Approximate values from a learned model (not first-principles results):

formula	symmetry	case	theory	remark	result
amorphous SiO2/HfO2 with a mixed-oxide dipole layer (75% Lu, 25% Mg)	-	-	ML-r2SCAN meta-GGA	a learned potential made the glass; this method failed a lab check; the HfO2 is largely crystalline	gate threshold voltage shift -0.264 V
Zn2GeSe2	R3m, no. 160	temperature: 300	ML-r2SCAN meta-GGA	-	κ_L (avg., isotopically pure, 300 K, r2SCAN-BTE) 12.8 W/(m·K)
P6/mmm ThNi2(10-11)/I-43d Bi4Ge3O12(110) stack	-	-	ML-r²SCAN+rVV10	this method failed a lab check	W_sep 2.96 J/m²
Ga2Rh	P-3m1, no. 164	-	ML-r²SCAN+D4	-	bulk modulus K 138 GPa